Predictions of a model fitted to DFT for real and hypothetical materials (not calculations)

[ML-r2SCAN meta-GGA] Al₇Pd₄Mg₃ [C2/m, No. 12]: plasma frequency = 4.92 eV